Machine-learning estimates, not calculations

surrogate r²SCAN+rVV10 predicts that the niobium(110)/CoPt(001) interface has a work of separation of 5.41 J/m².
surrogate r²SCAN+rVV10 gives the titanium carbide (100)/calcium oxide (100) interface (remark: this method failed a lab check: work of separation) a work of separation of 0.69 J/m².